At the ML model of the study of a defect (r2SCAN+rVV10, against HSE06's band edges, with one trapped carrier's self-interaction removed) level, a bismuth-on-selenium substitution (Bi(Se)) in Cd₄Te₃As₂Se₄ (space group Pmm2) (remark: further charges may be stable) shows a defect formation energy at mid-gap under the most favorable growth conditions of 1.33 eV. At the ML-DFT (r2SCAN) level, non-crystalline (SiO₂)₀.₄₄₈(Al₂O₃)₀.₂₁₂(HfO₂)₀.₃₃₉ (remark: a learned potential made the glass) shows a static dielectric constant ε_0 of 8.5. At the ML-r2SCAN+rVV10 level, non-crystalline (HfO₂)₀.₉₁₉(Al₂O₃)₀.₀₈₁ (remark: a learned potential made the glass) shows a Young modulus of 154 GPa. At the ML-DFT (r2SCAN) level, a (101̄1)-oriented surface of KY₂Zr₃N₆ (space group P3̄m1) shows a surface energy σ of 1.39 J m⁻². At the ML-DFT (r2SCAN) level, a (0001)-oriented surface of Li₆WO₆ (space group R3̄) shows a surface energy σ of 0.50 J m⁻². According to ML-r2SCAN+rVV10 with HSE06 band edges, P42/mnm MoO2(100) on R-3m GaGeTe(0001) (remark: this method failed a lab check) has an electron Schottky barrier of 1.20 eV. At the ML-hybrid DFT (HSE06) level, C10H9NO (space group P21) shows a static dielectric constant κ of 3.78. At the ML-r2SCAN+rVV10 with HSE06 band edges level, cubic LiZn(111) on top of cubic CdF₂(111) (remark: this method failed a lab check) shows an electron Schottky barrier of 0.12 eV. According to ML-r2SCAN+rVV10, dilute substitutional nitrogen (N(C)) in carbon (space group P6₃/mmc) has a solution energy E_sol (elemental solute reference) of 1.02 eV. At the ML-r2SCAN+rVV10 level, non-crystalline (SiO₂)₀.₅₁₂(MgO)₀.₃₂₆(Al₂O₃)₀.₁₆₃ (remark: a learned potential made the glass) shows a ρ of 2.72 g cm⁻³. According to ML-DFT (r2SCAN), the interface between crystalline NbW and a-Al₂O₃ (remark: a learned potential made the glass) has an unrelaxed interfacial separation energy per unit area of 2.86 J m⁻². According to ML-DFT (r2SCAN), ZnCd₂Se₂S (space group R3̄) has an electron band mass of 0.144 m_e. At the ML-r2SCAN+rVV10 with HSE06 band edges level, tetragonal Nb₃Si(100) on top of cubic PbSe(110) (remark: this method failed a lab check) shows an electron Schottky barrier of -0.13 eV. According to ML-hybrid DFT (HSE06), BiCs(SO4)2 (space group C2/m) has a high-frequency dielectric constant of 2.68. According to ML-DFT (r2SCAN), Fe₃Ni₁₂Sb (space group Cmme) has a bulk modulus B of 202 GPa. At the ML-r2SCAN+rVV10 with HSE06 band edges level, Fm-3m Ag(111) on Cmc21 Ca3Ti2O7(100) (remark: this method failed a lab check) shows an electron Schottky barrier of 1.24 eV. At the ML-HSE06 with spin–orbit coupling level, the Al₀.₆₈₇₅Ga₀.₃₁₂₅As₀.₃₁₂₅P₀.₆₈₇₅–In₀.₅₆₂₅Ga₀.₄₃₇₅As₀.₁₈₇₅P₀.₈₁₂₅ heterointerface, coherently strained to (001)-oriented GaAs (remark: this method failed a lab check) shows a VBM of Al₀.₆₈₇₅Ga₀.₃₁₂₅As₀.₃₁₂₅P₀.₆₈₇₅ relative to In₀.₅₆₂₅Ga₀.₄₃₇₅As₀.₁₈₇₅P₀.₈₁₂₅ of -0.28 eV. At the ML-r2SCAN+U level, Cu₃Sr₄O₇ (space group P1) shows a bulk modulus B of 109 GPa. At the ML-r2SCAN+rVV10 with HSE06 band edges level, CuAu(101) deposited on NaCl(110) shows an electron Schottky barrier of 3.01 eV. At the ML-r2SCAN+U level, a (011̄2)-oriented surface of CuCdF₆ (space group R3̄) (from the bulk band edges) shows an ionization energy of 9.36 eV. According to ML-DFT (r2SCAN), an ErPt₃ contact to AlP(001) has an interfacial energy γ of 0.40 J m⁻². According to ML-r2SCAN with HSE06's shift, non-crystalline Zr₀.₅Hf₀.₅O₀.₈N₀.₈ (remark: a learned potential made the glass; this method failed a lab check) has a predicted Tauc band gap of 3.06 eV. According to ML-r2SCAN+rVV10 with HSE06 band edges, a lithium-on-cadmium substitution (Li(Cd)) in Cd₂ZnSe₃ (space group Imm2) (in the growth that favours it most) (remark: further charges may be stable) has a formation energy with the Fermi level at midgap of 0.22 eV. According to ML-GW (G₀W₀@r2SCAN), K₄CdInGa₂P₅ (space group P2₁) has a predicted band gap of 2.21 eV.